Calculated results with some random noise added

Q: What does approximate HSE06 give for S on O's site next to interstitial Ga in β-Ga2O3 (space group C2/m) (remark: S_O–Ga_i(+7) may not be converged; S_O(+4) may not be converged; the host may rearrange around S_O(+4))?
A: The Eb (positive = bound) for Fermi level at the host's own trapped hole's level is -2.52 eV.

Task: estimate the approximate HSE06 result for a C substitutional on O in monoclinic zirconia.
Answer: (3+/2-) thermodynamic transition level above the valence band edge 3.36 eV

Task: estimate the approximate HSE06 result for the N–Y complex (N_O–Y_Zr) in zircon (ZrSiO4) (remark: N_O–Y_Zr(+4) may not be converged; the host may rearrange around N_O–Y_Zr(+4); N_O(+5) can rearrange into a lower defect; N_O(+5) may not be converged; the host may rearrange around N_O(+5)).
Answer: Eb (positive = bound) for p-type limit, EF = Ev 1.66 eV

Task: estimate the approximate HSE06 result for the C–Cu complex (C_Si–Cu_i) in diamond cubic silicon (remark: the host may rearrange around C_Si–Cu_i(-1)).
Answer: Eb (positive = bound) for (C_Si–Cu_i)^- formed from C_Si^0 + Cu_i^0 + e⁻ 0.39 eV

Task: estimate the approximate HSE06 result for the S–F complex (S_C–F_i) in 4H-silicon carbide.
Answer: (3+/+) thermodynamic transition level above the valence band edge 0.09 eV

Q: What does approximate r2SCAN give for interstitial Cl (Cl_i) diffusion in zincblende boron arsenide (+1 charge state)?
A: The migration barrier in all three dimensions is 2.24 eV.

Q: What does approximate HSE06 give for the C–Cu complex (C_O–Cu_i) in α-alumina (remark: C_O–Cu_i(+4) may not be converged; the host may rearrange around C_O–Cu_i(+3); a level of C_O–Cu_i may be missing)?
A: The (4+/3+) thermodynamic transition level above the valence band edge is 2.16 eV.

Q: What does approximate r2SCAN give for interstitial Si (Si_i) diffusion in fluorite-type calcium fluoride (+4 charge state) (remark: 8 of the search's elastic bands or relaxations gave no result, which could hide a lower path; r2SCAN's barrier changed by -0.53 eV from the smaller supercell to the larger, so it may not be converged in the cell's size; Not every hop of the path was converged in the final supercell; The lowest form's or the saddle's largest moves, in the smaller cell and then in HSE06, add up to over 0.8 Å, so HSE06's value is less sure)?
A: The migration barrier in all three dimensions is 2.1 eV.